Neural-network predictions for possibly hypothetical materials

- cubic CsAu(110) with a tetragonal TiAlN2(001) [rock salt (100)] overlayer: ML-r2SCAN+rVV10 with HSE06 band edges (remark: this method failed a lab check) electron barrier -0.16 eV
- tetragonal CaMoO4(001) with a cubic VN(100) overlayer: ML-r2SCAN+rVV10 with HSE06 band edges (remark: this method failed a lab check) electron barrier 0.38 eV